Predictions of a model fitted to DFT for possibly hypothetical materials (not calculations).

ML-r2SCAN+rVV10 run on Sn32Te55Se13 glass (remark: a learned potential made the glass) finished: per-atom formation energy = -0.08 eV/atom
ML-r2SCAN+rVV10 run on C55Si29H10N6 glass (2.599 g/cm3) (remark: a learned potential made the glass) finished: per-atom formation energy = 0.23 eV/atom
ML-r2SCAN+rVV10 run on W92B4N4 glass (3.057 g/cm3) (remark: a learned potential made the glass) finished: per-atom formation energy = 0.57 eV/atom
ML-r²SCAN run on amorphous Mo57B11Si19P13 (remark: a learned potential made the glass) finished: per-atom formation energy = -0.16 eV/atom